Surrogate-model predictions

TbMg(110) (Pm-3m) on Sr3SnO(110) (Pm-3m) was studied in estimated r²SCAN+rVV10, where its work of separation equals 0.99 J/m².